crystal; symmetry; theory; zero-point vibrational energy [meV per atom]
rhombohedral Cu6SbAsS6; R3; ML-DFT (r2SCAN); 32.7